Zr in Al at 700 K / ML-r2SCAN / free energy of segregation to grain boundaries: -0.43 eV
tetragonal Ca4As2O(001) with a cubic iron(110) overlayer / ML-r²SCAN+rVV10 with HSE06 band edges (remark: this method failed a lab check) / electron barrier: 0.17 eV